These calculated values have been blurred a little, so none is exact

crystal, space group, system, theory, remark, result
wurtzite GaN, -, F interstitial adjacent to a vacancy on the Ga sublattice, approximate HSE06, v_Ga–F_i(0) can rearrange into a lower defect; v_Ga–F_i can rearrange into a lower defect, transition level above valence band (0/-1) 1.74 eV
HfZrO4, Pc, "first-neighbour pair formed by C on the O sublattice and the C_O substitutional defect, an ordered alloy", approximate HSE06, a level of C_O–C_O may be missing, (0/-2) level measured from the valence band maximum 4.22 eV
4H-SiC, -, S-on-C substitution adjacent to the C_Si substitutional defect, approximate HSE06, C_Si–S_C(+2) can rearrange into a lower defect; C_Si–S_C can rearrange into a lower defect, transition level above valence band (+2/+1) 2.02 eV
rhombohedral LaAlO3, R-3c, nearest-neighbor pair of Sr replacing a La atom and F on the O site, approximate HSE06, -, ε(+1/0) − E_V 0.03 eV
α-Al2O3, R-3c, Cl_O-Cl_O pair, approximate HSE06, -, +2/0 thermodynamic level (from VBM) 6.92 eV
quartz-type GeO2, -, P_Ge-V_O complex, approximate HSE06, P_Ge–v_O(+3) has rearranged away from the named sites; P_Ge–v_O(+3) may not be converged, +3/+1 level relative to the VBM 2.55 eV
CaF2, Fm-3m, first-neighbour pair formed by the La_Ca substitutional defect and Na at a site normally held by Ca, approximate HSE06, the host may rearrange around La_Ca–Na_Ca(-2), "-1/-2 level, VBM-referenced 8.86 eV"
β-Si3N4, -, Hf-on-Si substitution paired with Si substituting for N at nearest-neighbour distance, approximate HSE06, Hf_Si–Si_N(+3) may not be converged, ε(+3/+1) above the valence band maximum 2.08 eV
rutile TiO2, P42/mnm, Mg on Ti's site next to interstitial H, approximate HSE06, sensitive to the host's soft mode; the host may rearrange around Mg_Ti–H_i(+1), "+1/-1 level, VBM-referenced 0.82 eV"
monoclinic HfO2, -, Nb_Hf-Si_Hf complex, approximate HSE06, -, transition level above valence band (-1/-2) 5.46 eV
"zircon, ZrSiO4", -, N on O's site, approximate HSE06, -, ε(+2/+1) − E_V 0.98 eV
"crystalline InGaZnO4, with Ga and Zn ordered in rows", -, single In vacancy paired with a single Li atom replacing Zn at nearest-neighbour distance, approximate HSE06, Li_Zn–v_In(+1) can rearrange into a lower defect; the host may rearrange around Li_Zn–v_In(+1); a lower state of Li_Zn–v_In(+1) may be missing; Li_Zn–v_In(0) can rearrange into a lower defect; the host may rearrange around Li_Zn–v_In(0); Li_Zn–v_In can rearrange into a lower defect, transition level above valence band (+1/0) 0.98 eV